Crystal & Space group & Method & Imaginary permittivity ε″ at 633 nm \\
\hline
Mg$_5$Zn$_4$Sn & P4/mmm, tetragonal & ML-r2SCAN & 11.9 \\
La$_3$Co$_3$Cu & Ama2, orthorhombic & ML-r2SCAN & 25.9 \\
BaMnGa3 & Pm-3m & ML-r2SCAN & 20.7 \\
Y$_8$PdAg$_2$ & C2/m, monoclinic & ML-r2SCAN & 16.1 \\
TaRhGa & P$\bar{6}$m2, hexagonal & ML-r2SCAN & 23.1 \\
Ca$_2$Ir$_5$Zn$_5$ & Pmmm, orthorhombic & ML-r2SCAN & 19.6 \\
Sr$_3$ZnIn$_3$ & C2/m, monoclinic & ML-r2SCAN & 16.3 \\
CaHf3Nb6Sn6 & Amm2 & ML-r2SCAN & 21.4 \\
Ga$_9$Zn$_2$Sn & P4/mmm, tetragonal & ML-r2SCAN & 21.5 \\
La3Nb2 & Immm & ML-r2SCAN & 26.1 \\
Hf2CuGe2 & C2/m & ML-r2SCAN & 20.2 \\
Cr$_9$Ni & Cmmm, orthorhombic & ML-r2SCAN & 25.4 \\
Ni$_2$MgSi & P4/mmm, tetragonal & ML-r2SCAN & 12.0 \\
Fe$_4$AgAl$_5$ & P4/mmm, tetragonal & ML-r2SCAN & 18.0 \\
Nb$_6$CuTe$_5$Se & P4/mmm, tetragonal & ML-r2SCAN+rVV10 & 16.6 \\
Rh$_{14}$CuAl & P4/mmm, tetragonal & ML-r2SCAN & 30.0 \\